Estimated by a model fitted to DFT

ML-r2SCAN+rVV10 gives tungsten carbide (10-10) deposited on gold(111) a work of separation of 2.35 J/m².